# Values estimated by a neural network for materials that may not exist

Q: What does ML-r2SCANh give for the lutetium bismuth niobium oxide LuBi3Nb12O36 (Cm, monoclinic)?
A: The density is 6.06 g/cm³.

Task: estimate the ML-rev-vdW-DF2 result for the lutetium bromide LuBr2 (I4/mmm, tetragonal).
Answer: density 6.48 g/cm³

Task: estimate the ML-r2SCAN meta-GGA result for TmMgIn (P-62m).
Answer: density 7.02 g/cm³

Q: What does ML-r2SCAN meta-GGA give for Ho2Mg3Be4VNi (R-3m)?
A: The density is 5.02 g/cm³.